{"compound": "Ni(111)/Sc2Si2O7(110) (thortveitite structure) stack", "method": "ML-r2SCAN+rVV10", "remark": "this method failed a lab check", "work of interfacial separation per unit area [J m-2]": 1.1}
{"compound": "NiAu4(301) slab", "space_group": "#87", "method": "ML-DFT (r2SCAN)", "WF [eV]": 5.1}
{"compound": "KMg4Ag3Sb4(100) slab", "space_group": "#215", "method": "ML-r2SCAN+rVV10", "surface energy per unit area [J m-2]": 0.6}
{"compound": "Ca3Rh2Zn9", "space_group": "#71", "method": "ML-DFT (r2SCAN)", "K0 [GPa]": 73}